- AlN/Ga0.125Al0.875Sb on In0.125Al0.875N(10−10): ML-HSE06 + spin-orbit coupling (remark: this method failed a lab check) Ec(Ga0.125Al0.875Sb) - Ec(AlN) -0.93 eV
- In0.3125Al0.5Ga0.1875As/Al0.25Ga0.75As0.9375Sb0.0625 on GaAs0.75P0.25(001): ML-HSE06 + spin-orbit coupling (remark: this method failed a lab check) Ec(Al0.25Ga0.75As0.9375Sb0.0625) - Ec(In0.3125Al0.5Ga0.1875As) 0.05 eV
- junction between In0.5Al0.25Ga0.25As and GaP0.75As0.25, strained to GaSb (001): ML-HSE06 + spin-orbit coupling (remark: this method failed a lab check) Ec(GaAs0.25P0.75) - Ec(In0.5Al0.25Ga0.25As) 0.05 eV
- Fm-3m Xe(100) on Fm-3m HoS(100): ML-r²SCAN+rVV10 (remark: this method failed a lab check) work of interfacial separation 0.23 J m-2
- ordered SnTe0.5Se0.5 (space group R3m), Te monovacancy: ML-r²SCAN+rVV10 with HSE06 band edges (remark: further charges may be stable) E(-/0) - E_VBM 0.00 eV
- MgNb6B5 (space group C2/m): ML-r2SCAN meta-GGA estimated energy gap 0.00 eV
- junction between GaP and In0.875Ga0.125As0.9375P0.0625, strained to GaAs (001): ML-HSE06 + spin-orbit coupling (remark: this method failed a lab check) Ev(GaP) - Ev(In0.875Ga0.125As0.9375P0.0625) -0.55 eV
- Mg3Al2As4 (space group C2/c), Al-on-As antisite defect: ML-DD-RSH-CAM (remark: further charges may be stable) E(0/+) - E_VBM 0.48 eV
- ZnCN3H6I3 (space group P1): ML-r²SCAN+rVV10, quasi-harmonic to first order αV/3 at 300 K (r2SCAN) 22.4 ppm/K
- HfTiO4(001) (P-1) [baddeleyite (001)] with a Na3PaF8(001) overlayer: ML-r²SCAN+rVV10 (remark: this method failed a lab check) work of interfacial separation 0.75 J m-2
- CaCd2Sb2(0001) on BaSnO3(100): ML-r²SCAN+rVV10 with HSE06 band edges Ev(CaCd2Sb2) - Ev(BaSnO3) 3.00 eV
- Na3Sr3GaFe3O11 (space group R3): ML-r2SCAN meta-GGA bulk modulus B 87 GPa
- junction between Sr0.5Ca0.5Zr0.5Ti0.5O3 and Ag0.5Na0.5TaO3, strained to PbZr0.25Ti0.75O3 (001): an ML model of a dielectric-dependent hybrid + spin-orbit coupling (remark: this method failed a lab check) Ec(Na0.5Ag0.5TaO3) - Ec(Sr0.5Ca0.5Zr0.5Ti0.5O3) -0.49 eV
- ZnInAsTe (space group Pca21), at 300 K: ML-r²SCAN+rVV10 lattice thermal conductivity κ_pure of isotopically pure material 9.2 W/mK
- ZrPd3/6H-SiC(0001): ML-r2SCAN meta-GGA energy per unit interface area 1.55 J m-2
- Ca4Sn4Te7Se (space group R3), temperature: 300: ML-r²SCAN+rVV10 average lattice thermal conductivity κL at 300 K without isotope scattering (Boltzmann transport equation, r2SCAN) 0.92 W/mK